| crystal | symmetry | system | theory | remark | result |
|---|---|---|---|---|---|
| GeSb2Te4 | R3m, no. 160 | tungsten atom occupying a tellurium lattice site (W_Te), at the defect's most favorable μ limit | ML-r2SCAN+rVV10 with HSE06 band edges | further charges may be stable | defect formation energy at mid-gap 3.81 eV |
| CdAg2SiSe3S | Cm, no. 8 | lanthanum atom occupying a cadmium lattice site (La_Cd), at the defect's most favorable μ limit | ML-r2SCAN+rVV10 with HSE06 band edges | further charges may be stable | defect formation energy at mid-gap 1.44 eV |
| Rh2Rb5Si4O13F | P2_1/m, no. 11 | oxygen antisite on the fluorine site (O_F), at the defect's most favorable μ limit | ML-r2SCAN with HSE06 band edges | further charges may be stable | defect formation energy at mid-gap 0.51 eV |
| BF3 | P6_3/m, no. 176 | silicon atom occupying a boron lattice site (Si_B), at the defect's most favorable μ limit | ML-r2SCAN with HSE06 band edges | further charges may be stable | defect formation energy at mid-gap 0.98 eV |
| Be3Zn2Te5 | P2_1, no. 4 | hydrogen interstitial (H_i) | an ML model of the study of a defect (r2SCAN, against HSE06's band edges) | further charges may be stable | mid-gap defect formation energy in the most favourable chemical-potential limit 1.43 eV |
| Ca2SnO4 | Pbam | Mg on Ca's site, in the growth that favours it most | ML-r2SCAN with HSE06 band edges | further charges may be stable | defect formation energy at mid-gap 0.53 eV |
| TiZr2O6 | P321, no. 150 | hydrogen interstitial (H_i), at the defect's most favorable μ limit | ML-r2SCAN with HSE06 band edges | further charges may be stable | defect formation energy at mid-gap 0.08 eV |
| Bi4Ti3O12 | Pc | Cl on O's site, in the growth that favours it most | ML-r2SCAN with HSE06 band edges | further charges may be stable | defect formation energy at mid-gap 1.42 eV |
| GaCuO2 | R-3m, no. 166 | bromine atom occupying an oxygen lattice site (Br_O), at the defect's most favorable μ limit | ML-r2SCAN with HSE06 band edges | further charges may be stable | defect formation energy at mid-gap 3.97 eV |
| Ga2CO | I-42d, no. 122 | cobalt interstitial (Co_i) | an ML model of the study of a defect (r2SCAN, against HSE06's band edges) | further charges may be stable | mid-gap defect formation energy in the most favourable chemical-potential limit 3.19 eV |
| BiPaCs4TeO10 | P1, no. 1 | strontium atom occupying a cesium lattice site (Sr_Cs), at the defect's most favorable μ limit | ML-r2SCAN with HSE06 band edges | further charges may be stable | defect formation energy at mid-gap 0.50 eV |
| YNiSb | F-43m | C on Sb's site, in the growth that favours it most | ML-r2SCAN with HSE06 band edges | further charges may be stable | defect formation energy at mid-gap 3.89 eV |
| high-BaSi2O5 | - | arsenic atom occupying a silicon lattice site (As_Si), at the defect's most favorable μ limit | ML-r2SCAN with HSE06 band edges | further charges may be stable | defect formation energy at mid-gap 1.40 eV |
| Ca3Ba2Cs2H8S2 | I4/mmm, no. 139 | barium vacancy defect (Vac_Ba), at the defect's most favorable μ limit | ML-r2SCAN+rVV10 with HSE06 band edges | further charges may be stable | defect formation energy at mid-gap 2.86 eV |
| MgAc2Se4 | Fd-3m, no. 227 | selenium vacancy defect (Vac_Se), at the defect's most favorable μ limit | ML-r2SCAN+rVV10 with HSE06 band edges | further charges may be stable | defect formation energy at mid-gap 0.33 eV |
| BeTl2GeTe4 | I-42m, no. 121 | germanium self-interstitial (Ge_i), at the defect's most favorable μ limit | ML-r2SCAN with HSE06 band edges | further charges may be stable | defect formation energy at mid-gap 1.41 eV |
| MgSr2TeO6 | C2/m, no. 12 | europium atom occupying a strontium lattice site (Eu_Sr), at the defect's most favorable μ limit | ML-r2SCAN with HSE06 band edges | further charges may be stable | defect formation energy at mid-gap -0.06 eV |
| Ga2O3 | Pbcn | interstitial Ga, in the growth that favours it most | ML-r2SCAN with HSE06 band edges | further charges may be stable | defect formation energy at mid-gap 1.70 eV |
| Ti4Bi2O11 | C2/c, no. 15 | niobium atom occupying a titanium lattice site (Nb_Ti), at the defect's most favorable μ limit | ML-r2SCAN with HSE06 band edges | further charges may be stable | defect formation energy at mid-gap 0.00 eV |
| ZrSi2O6 | C2/c, no. 15 | phosphorus interstitial (P_i) | an ML model of the study of a defect (r2SCAN, against HSE06's band edges) | further charges may be stable | mid-gap defect formation energy in the most favourable chemical-potential limit 3.91 eV |
| CdZnTe2 | P-4m2 | Li on Zn's site, in the growth that favours it most | ML-r2SCAN+rVV10 with HSE06 band edges | further charges may be stable | defect formation energy at mid-gap -0.06 eV |
| Sn7GeO16 | Immm | Al on Ge's site | an ML model of the study of a defect (r2SCAN, against HSE06's band edges, with one trapped carrier's self-interaction removed) | further charges may be stable | mid-gap defect formation energy in the most favourable chemical-potential limit 1.23 eV |
| Ca4SrSe5 | C2/m, no. 12 | calcium vacancy defect (Vac_Ca), at the defect's most favorable μ limit | ML-r2SCAN with HSE06 band edges | further charges may be stable | defect formation energy at mid-gap 0.80 eV |
| Ba7NbGe4O17F | Pc | O on F's site, in the growth that favours it most | ML-r2SCAN with HSE06 band edges | further charges may be stable | defect formation energy at mid-gap 0.19 eV |